Throughout this document, values are a machine-learned model's estimates of what the named functional would produce, not calculations or measurements. Some random noise has been added.

The ML-estimated DFT-HSE06 result for the binding energy (positive if they attract) (between neutral defects) of Al_Zn-Na_i in cubic ZnS is 0.5 eV.
Evaluating the complex binding energy (neutral defects, energy released on pairing) for a Sr–Ta defect pair (Sr_{Hf}–Ta_{i}) in monoclinic ordered Hf0.5Zr0.5O2 (Pc, no. 7, ordered mixed crystal) with ML-estimated DFT-HSE06 gives 6.3 eV.
Going by ML-estimated DFT-HSE06, the pairing energy (positive = bound) for neutral defects for Si-site Mo complexed with N-site Nb in sinoite (Si2N2O) should be 2.0 eV.
ML-estimated DFT-HSE06 binding energy (positive if they attract) (between neutral defects) for Cr on B's site next to Mn on B's site in BN (F-43m): 0.0 eV.
Here the Eb (positive means attraction) for neutral pair from neutral constituents for the Cl_i–S_N pair in hexagonal BN is given by ML-estimated DFT-HSE06 as 4.4 eV.
[ML-estimated DFT-HSE06] The pairing energy for neutral pair from neutral constituents (positive means attraction) for the nitrogen–molybdenum complex (N_{O}–Mo_{i}) in anatase O2Ti (No. 141) is 3.14 eV.
The entry for the Co-S pair (Co<sub>i</sub>–S<sub>O</sub>) in tetragonal zirconium silicate (I4<sub>1</sub>/amd, no. 141) records the ML-estimated DFT-HSE06 pair binding energy (energy released on pairing) for neutral defects as 0.3 eV.
Entry for Br on O's site next to Se on O's site in bixbyite In2O3 (Ia-3): ML-estimated DFT-HSE06 association energy for neutral defects (energy released on pairing) = about -0.24 eV.
